Learned estimates of DFT results for materials that may not exist (not simulated directly):

Calculations on scandium disilicate [P1̄] with ML-DFT (r2SCAN) yield an elastic modulus of 192 GPa.